# ML estimates for possibly hypothetical materials (not calculations)

Calculations on rhombohedral Ga₂O₃(0001) on top of CdF₂(111) with ML-r2SCAN+rVV10 with HSE06 band edges yield a band offset VBM(Ga₂O₃) − VBM(CdF₂) of 2.1 eV.